Approximate values from a learned model for possibly hypothetical materials

When hexagonal Ge4Li6Y [P-6m2, no. 187] is calculated with ML-r²SCAN, the interband ε2 (3 eV) is 13.6.

We ran ML-r2SCAN+rVV10 shifted to the HSE06 gap on tetragonal Cs3FeGeI7 [I4/mmm, no. 139] and found that its direct absorption at 589 nm is 2.0 per μm.

When monoclinic C4H7N3O5Se [Cc, no. 9] is calculated with ML-r2SCAN+rVV10, the distance to the next valence band is 0.000 eV.

When Ta2PdO5 [Pca21] is calculated with ML-r2SCAN+U, the volume is 12.2 Å³/atom.

We ran ML-r²SCAN on hexagonal BiC2Mg4Sn [P-6m2, no. 187] and found that its Poisson ratio is 0.280.

When tetragonal CoPt2Zn5 [I4/mmm, no. 139] is calculated with ML-r²SCAN, the states at Fermi level is 0.274 per eV per atom.

When orthorhombic AlNiPt6 [Fmmm, no. 69] is calculated with ML-r²SCAN, the reflectance (550 nm) is 67.3 %.

When triclinic AlBa4Ga6Si [P-1, no. 2] is calculated with ML-r²SCAN, the rms Fermi velocity is 3.74 ×10⁵ m/s.